1. TaFeNiSi in F-43m: ML-r2SCAN meta-GGA formation energy -0.30 eV atom⁻¹
2. Y3RuIn5 intermetallic in #189: ML-r2SCAN meta-GGA predicted band-gap energy 0.00 eV
3. Zr17H12FTaO2 in #2: ML-r2SCAN+rVV10 predicted band-gap energy 0.00 eV
4. a-Ge–As–Sb (55 at.% Ge, 29 at.% As and 16 at.% Sb): ML-r2SCAN meta-GGA (remark: a learned potential made the glass) static relative permittivity ε_r 26.0
5. a-Si-Al-Ba-O-N (cation ratio Si:Al:Ba = 69:27:4, N/(N+O) = 0.44): ML-r2SCAN+rVV10 (remark: a learned potential made the glass) formation energy relative to the pure elements -2.14 eV atom⁻¹
6. amorphous Zr–Cu–Hf alloy (66 at.% Zr, 22 at.% Cu and 12 at.% Hf): ML-r2SCAN meta-GGA (remark: a learned potential made the glass; the modulus is about 15% above a fully relaxed glass's) Young's modulus 70 GPa
7. Ca2Ni3 intermetallic in #212: ML-r2SCAN meta-GGA modulus of rigidity 31.6 GPa
8. NaPb2NdTi4O12 in #6, aluminum-on-titanium substitution: an ML model of the study of a defect (r2SCAN, against HSE06's band edges, with one trapped carrier's self-interaction removed) (remark: further charges may be stable) defect formation enthalpy at mid-gap E_F under the growth conditions most favourable to the defect -0.02 eV
9. Ni3CoO6 (nickel cobalt oxide) in #2: ML-r2SCAN meta-GGA predicted band-gap energy 0.00 eV
10. TlAl7Si16O40(O2)4 in #1: ML-r2SCAN+rVV10 formation energy -2.83 eV atom⁻¹
11. 2L-HfTeS: ML-r2SCAN+rVV10 (remark: this method failed a lab check) work of separation W_sep 0.278 J/m²
12. Ti3Rh3PtAlAs4 in #6, (0 0 1) surface: an ML model of the study of adsorption in HSE06+D4 (starting from r2SCAN+rVV10's structures) adsorption energy E_ads of CO calculated using HSE06 with the D4 dispersion correction -1.58 eV